CuIn3Sc2 (space group R-3m); ML-r2SCAN meta-GGA; imaginary dielectric function ε_2(633 nm): 16.5
Fe3Ir4 (space group C2/m); ML-r2SCAN meta-GGA; imaginary dielectric function ε_2(633 nm): 37.0